Ta2NbNi6Te3 (I4/mmm) / ML-r2SCAN meta-GGA / elastic stiffness constant C66: 63.8 GPa
NbTa2Si6 (C222) / ML-r2SCAN meta-GGA / elastic stiffness constant C66: 151.9 GPa
YNiGa2Al2 (Cmcm) / ML-r2SCAN meta-GGA / elastic stiffness constant C66: 58.0 GPa
Ca4Cu3Ga (Pmm2) / ML-r2SCAN meta-GGA / elastic stiffness constant C66: 23.9 GPa
MoZn5 (Cmmm) / ML-r2SCAN meta-GGA / elastic stiffness constant C66: 83.9 GPa
CoNb2(I2O7)3 (P2_1/c) / ML-r²SCAN+U / elastic stiffness constant C66: 27.8 GPa
Au9Al2Sn (P4/mmm) / ML-r2SCAN meta-GGA / elastic stiffness constant C66: 21.1 GPa
Ba4RhZn (I4/mcm) / ML-r2SCAN meta-GGA / elastic stiffness constant C66: 7.5 GPa
C8H7NdO9 (P-1) / ML-r²SCAN+rVV10 / elastic stiffness constant C66: 24.7 GPa
SmOF (P4/nmm) / ML-r2SCAN meta-GGA / elastic stiffness constant C66: 75.9 GPa
SrPtZnAl2 (I4mm) / ML-r2SCAN meta-GGA / elastic stiffness constant C66: 29.8 GPa
C18H28N2Si2 (P-1) / ML-r²SCAN+rVV10 / elastic stiffness constant C66: 6.0 GPa
ScAuIn (Imm2) / ML-r2SCAN meta-GGA / elastic stiffness constant C66: 46.5 GPa
YVSnO6 (Cc) / ML-r²SCAN+U / elastic stiffness constant C66: 67.2 GPa
Ti5Co2Rh (I4/mcm) / ML-r2SCAN meta-GGA / elastic stiffness constant C66: 42.8 GPa
BaSrCa2Zn2Sb2As2 (P222) / ML-r²SCAN+rVV10 / elastic stiffness constant C66: 32.9 GPa
CaMg10Mn7Sb2 (P4/mmm) / ML-r2SCAN meta-GGA / elastic stiffness constant C66: 33.7 GPa
MnNi7Ge2 (I4/mmm) / ML-r2SCAN meta-GGA / elastic stiffness constant C66: 91.6 GPa
VNi6Bi (P4/mmm) / ML-r2SCAN meta-GGA / elastic stiffness constant C66: 93.4 GPa
ZnSn3P2 (I4/mmm) / ML-r2SCAN meta-GGA / elastic stiffness constant C66: 61.3 GPa
KFO4 (Pnma) / ML-r2SCAN meta-GGA / elastic stiffness constant C66: 7.5 GPa
Y2Al4Fe3NiPd2 (Pm) / ML-r2SCAN meta-GGA / elastic stiffness constant C66: 57.8 GPa
C8H12Na2N2O13 (P2_1/m) / ML-r²SCAN+rVV10 / elastic stiffness constant C66: 12.9 GPa
Sr2InBi4 (I4/mmm) / ML-r²SCAN+rVV10 / elastic stiffness constant C66: 21.8 GPa
Sc2Ge3 (C2/m) / ML-r2SCAN meta-GGA / elastic stiffness constant C66: 55.7 GPa
Ba2La7Cu2BiTe3O3 (P-4m2) / ML-r²SCAN+rVV10 / elastic stiffness constant C66: 34.6 GPa
HfGaAl5 (P4/mmm) / ML-r2SCAN meta-GGA / elastic stiffness constant C66: 38.2 GPa
SrZr12CoPd5 (I4mm) / ML-r2SCAN meta-GGA / elastic stiffness constant C66: 39.7 GPa
Ba3La6MgSc2Ni3 (P4/mmm) / ML-r2SCAN meta-GGA / elastic stiffness constant C66: 15.8 GPa
Ti2PdRuSb2 (I-42d) / ML-r2SCAN meta-GGA / elastic stiffness constant C66: 57.6 GPa
Sr4AgAl (P4/mmm) / ML-r2SCAN meta-GGA / elastic stiffness constant C66: 13.5 GPa
Ho2RuC4 (Ibam) / ML-r2SCAN meta-GGA / elastic stiffness constant C66: 67.3 GPa